Estimates, from a fitted model

ML-estimated band gap energy [eV]:
BaCdGa2Se5: 2.55
K<sub>1.9</sub>Cs<sub>0.1</sub>TeI<sub>6</sub>: 1.41
Cs<sub>2</sub>Hg<sub>3</sub>(As<sub>2</sub>O<sub>7</sub>)<sub>2</sub>: 3.19
Sm<sub>2</sub>SnS<sub>5</sub>: 1.55
AsGeH: 1.82
Zn2Ge [Fm-3m]: 0.71
Ba3Sn0.15Bi2.85Se8 [Pnma]: 0.88
CsBiTe<sub>2</sub>: 0.54
WS<sub>1.54</sub>Se<sub>0.46</sub>: 1.97
K<sub>4</sub>PbSe<sub>3</sub>: 1.91
Cs0.85K0.15Cd4Ga5Te12: 1.62
K<sub>3</sub>Lu<sub>2</sub>Br<sub>9</sub>: 5.19
CsSeO<sub>4</sub>: 4.61
Na<sub>0.97</sub>K<sub>0.03</sub>NbSe<sub>3</sub>: 1.09
Zn0.9Ga0.1O: 3.35
KAgS0.96O0.04: 1.92
Ba0.92Sr0.08CuPSe: 1.41
LiSb<sub>2.9</sub>Bi<sub>0.1</sub>BaS<sub>6</sub>: 1.73
MnP<sub>2</sub>: 0.38
Cu(BiO<sub>3</sub>)<sub>2</sub>: 1.13
SrO<sub>0.5</sub>S<sub>1.5</sub>: 2.45
Ti<sub>3</sub>Ni<sub>3.95</sub>Sb<sub>4</sub>S<sub>0.05</sub>: 0.49
Er(BiO<sub>2</sub>)<sub>3</sub>: 2.69
LiTcO<sub>4</sub>: 3.22
Cu1.67Ag0.33ZnGeS4: 2.14
Zr<sub>0.89</sub>Hf<sub>0.11</sub>S<sub>0.97</sub>Se<sub>1.03</sub>: 1.30
Ba<sub>2</sub>GaTaO<sub>6</sub>: 4.32
La<sub>0.85</sub>In<sub>1.15</sub>S<sub>3</sub>: 1.60
NbCu<sub>3</sub>Se<sub>0.26</sub>S<sub>3.74</sub>: 2.52
RbGeP<sub>2</sub>Br<sub>9</sub>: 2.74
Li<sub>0.5</sub>Sn<sub>0.875</sub>GePb<sub>0.875</sub>S<sub>4</sub>: 1.93
K2TiTlCl9: 2.56